Learned estimates of DFT results for materials that may not exist

Formula  Space group  Functional  Remark  Result
Ba3Rh(CN)3  P63/m  ML-r2SCAN meta-GGA  -  direction-averaged phonon thermal conductivity of the isotopically pure crystal at room temperature from the Boltzmann transport equation with r2SCAN 1.88 W m⁻¹ K⁻¹
ReRuSi4  P-6m2  ML-r2SCAN meta-GGA  -  estimated VBM–CBM gap 0.00 eV
Na4Be2Sn2As2Se11  Aea2  ML-r2SCAN meta-GGA  -  total (electronic + ionic) dielectric constant 14.0
largely disordered PbRu on amorphous ZrO2 with 4.5 O/nm² between them  -  ML-r2SCAN meta-GGA  a learned potential made the glass; this method failed a lab check  WF_eff 4.81 eV